Neural-network predictions for possibly hypothetical materials:

We ran an ML model of the study of a defect (r2SCAN, against HSE06's band edges, with one trapped carrier's self-interaction removed) on substitutional Al on the Zn site (AlZn) in sodium lithium zinc telluride (NaLiZnTe2) (P3m1) (remark: further charges may be stable) and found that its E_form (mid-gap Fermi level, growth conditions favoring the defect) is 0.22 eV.
We ran ML-r2SCAN with HSE06 band edges on interstitial W in Nb2O5 (C2/c) (in the growth that favours it most) (remark: further charges may be stable) and found that its defect formation enthalpy with the Fermi energy at midgap is -2.12 eV.
We ran ML-r2SCAN with HSE06 band edges on substitutional F on the O site (FO) in lanthanum magnesium platinum oxide (La2MgPtO6) (P2_1/c) (in the growth environment that most promotes this defect) (remark: further charges may be stable) and found that its defect formation enthalpy with the Fermi energy at midgap is 1.69 eV.
When substitutional Cl on the O site (ClO) in lithium palladium oxide (Li2PdO2) (Immm) (in the growth environment that most promotes this defect) is calculated with ML-r2SCAN with HSE06 band edges (remark: further charges may be stable), the defect formation enthalpy with the Fermi energy at midgap is 2.71 eV.
We ran an ML model of the study of a defect (r2SCAN+rVV10, against HSE06's band edges) on an interstitial Mn atom (Mn_{i}) in silver zinc indium selenide (AgZnInSe3) (Cm) (remark: further charges may be stable) and found that its E_form (mid-gap Fermi level, growth conditions favoring the defect) is 1.42 eV.
We ran ML-r2SCAN with HSE06 band edges on a Ba-site vacancy (VBa) in barium manganese scandium sulfide (BaMnSc2S5) (Amm2) (in the growth environment that most promotes this defect) (remark: further charges may be stable) and found that its defect formation enthalpy with the Fermi energy at midgap is 0.74 eV.
When substitutional Ge on the As site (GeAs) in BeSiAsP (Cc) (in the growth environment that most promotes this defect) is calculated with ML-r2SCAN+rVV10 with HSE06 band edges (remark: further charges may be stable), the defect formation enthalpy with the Fermi energy at midgap is 1.02 eV.
We ran ML-r2SCAN with HSE06 band edges on substitutional Mn on the Cu site (MnCu) in Cu2AlBS4 (I-4) (in the growth environment that most promotes this defect) (remark: further charges may be stable) and found that its defect formation enthalpy with the Fermi energy at midgap is 1.15 eV.
We ran ML-r2SCAN+rVV10 with HSE06 band edges on substitutional N on the O site (NO) in Al2Si4O11 (P-1) (in the growth environment that most promotes this defect) (remark: further charges may be stable) and found that its defect formation enthalpy with the Fermi energy at midgap is 1.60 eV.
We ran ML-r2SCAN with HSE06 band edges on substitutional Pm on the U site (PmU) in US2O9 (P-1) (in the growth environment that most promotes this defect) (remark: further charges may be stable) and found that its defect formation enthalpy with the Fermi energy at midgap is 4.22 eV.
When an interstitial H atom (H_{i}) in Al16Sn4Te7S21 (C2) (in the growth environment that most promotes this defect) is calculated with ML-r2SCAN with HSE06 band edges (remark: further charges may be stable), the defect formation enthalpy with the Fermi energy at midgap is 1.16 eV.
When a Rh-site vacancy (VRh) in RhAsTe (P2_13) (in the growth environment that most promotes this defect) is calculated with ML-r2SCAN with HSE06 band edges (remark: further charges may be stable), the defect formation enthalpy with the Fermi energy at midgap is 2.41 eV.